Approximate values from a learned model for materials that may not exist

CaAlH5 in P21/c, (10-2) surface; ML-r2SCAN; specific surface energy: 0.49 J m⁻²
tetragonal MgTaNi14 (1 0 1) in P4/mmm, no. 123; ML-r2SCAN; electron work function: 4.45 eV